Estimates, from a fitted model

ML-estimated workfunction [eV]
Ta2Ti4O9 = 3.4
CaAu = 3.0
Cu3TlS3 = 4.5
Sn0.21Te0.35Ba0.65Se0.79 = 4.4
KMgCl3 = 4.5
Sc2Se3 = 4.7
Zn5HgSe5S = 5.2
PMnO3 = 4.9
CoPd2 = 4.8
Ba0.34Sr0.66SnO3 = 4.5
Be0.6Pd0.4 = 4.5
Cu(SH)2 = 4.9
HfCd3 = 4.1
LiAgI2O4 = 5.5
Ce0.7La0.3B6.2 = 2.4
Mo5S6 = 5.5
GePd3 = 4.7
SnH5SI3N2 = 4.9
HfMo = 4.1
Ti0.72V0.28S = 4.0
La0.2Ca0.8B6 = 2.6
NdCr3O6 = 4.5
K3InBr6 = 4.2
Zn1.63Sn0.37N2 = 4.6